Within ML-r2SCAN meta-GGA, La4RhSi3 (Pmm2) is found to have an unscreened plasma energy of the conduction electrons of 2.42 eV.